Surrogate-model predictions

compound  theory  remark  interfacial cleavage energy [J/m^2]
Ba(110) on Al-ended Ti2AlN(0001) (211 MAX structure)  estimated r2SCAN+rVV10  this method has passed no lab check, and failed one on pairs that react  1.5